Surrogate-model predictions

Within ML-estimated r2SCAN+rVV10, Fm$\bar{3}$m Ni (100) on top of Pm$\bar{3}$m ZrRh$_3$ (100) is found to have a work of separation of 4.47 J/m2.
P4/mmm FePt(001) on Pm-3m BaMoO3(100) was studied in ML-estimated r2SCAN+rVV10, where its work of separation equals 2.94 J/m2.
Pnma ZrPtGe(001) on Ccce AuSn4(001) was studied in ML-estimated r2SCAN+rVV10, where its work of separation equals 1.96 J/m2.
Within ML-estimated r2SCAN+rVV10, I$\bar{4}$2d CuAlS$_2$ (101) on top of P2$_1$/m HfSe$_3$ (001) is found to have a work of separation of 0.28 J/m2.
Within ML-estimated r2SCAN+rVV10, Pnma YCuS$_2$ (100) on top of Pm$\bar{3}$m CsCl (110) is found to have a work of separation of 0.37 J/m2.
Within ML-estimated r2SCAN+rVV10, P213 RhSi(110) on F-43m LiZnN(110) (remark: this method failed a lab check: work of separation) is found to have a work of separation of 2.65 J/m2.
P4$_2$/mnm IrO$_2$ (100) on top of Fm$\bar{3}$m Au (110) was studied in ML-estimated r2SCAN+rVV10, where its work of separation equals 1.4 J/m2.
I4/mcm Mo5Si3(101) on P63/mcm Nb5N6(10-12) was studied in ML-estimated r2SCAN+rVV10, where its work of separation equals 3.27 J/m2.
Within ML-estimated r2SCAN+rVV10, Pm$\bar{3}$m YbHg (100) on top of Pnma Pt$_3$Ge$_2$ (101) is found to have a work of separation of 3.05 J/m2.
R$\bar{3}$c Ti$_2$O$_3$ (0001) on top of P4/mmm TaRu (110) was studied in ML-estimated r2SCAN+rVV10, where its work of separation equals 2.82 J/m2.
Within ML-estimated r2SCAN+rVV10, R-3 BiI3(01-12) on Fm-3m PbF2(111) is found to have a work of separation of 0.43 J/m2.
R32 Ni3S2(10-11) on P63mc PbI2(0001) was studied in ML-estimated r2SCAN+rVV10 (remark: this method failed a lab check: work of separation), where its work of separation equals 0.38 J/m2.
Pm-3m HfIr3(100) on Fd-3m HfW2(111) was studied in ML-estimated r2SCAN+rVV10, where its work of separation equals 6.8 J/m2.
Within ML-estimated r2SCAN+rVV10, R$\bar{3}$m PtCoO$_2$ (01$\bar{1}$2) on top of I4/mmm Sr$_2$ZnN$_2$ (110) (remark: this method failed a lab check: work of separation) is found to have a work of separation of 1.52 J/m2.
P6$_4$22 TaSi$_2$ (10$\bar{1}$1) on top of Pm$\bar{3}$m MgAu (110) was studied in ML-estimated r2SCAN+rVV10, where its work of separation equals 2.1 J/m2.
Pbcn W$_2$C (101) on top of Pmn2$_1$ Cu$_3$AsS$_4$ (010) was studied in ML-estimated r2SCAN+rVV10 (remark: this method failed a lab check: work of separation), where its work of separation equals 3.35 J/m2.